# Values estimated by a neural network for possibly hypothetical materials (not calculations)

[ML-r²SCAN] Ga2PtSi4 (space group Cmmm): bulk modulus K = 103 GPa
[ML-r²SCAN] ruthenium in molybdenum at 800 K: ΔG_seg (bulk → GB) = -0.93 eV
[ML-r²SCAN] amorphous Zn67Ga19In14 oxide (remark: a learned potential made the glass): ε_s = 12.9
[ML-r²SCAN] (210) Lu₂InSi₂ surface (space group No. 55): specific surface energy = 1.00 J/m²